# Predictions of a model fitted to DFT for real and hypothetical materials

amorphous calcium scandium boron oxynitride (Sc/(Ca+Sc+B) = 0.26, B/(Ca+Sc+B) = 0.25, N/(N+O) = 0.47) by ML-r2SCAN+rVV10 (remark: a learned potential made the glass) => formation energy E_f -2.33 eV/atom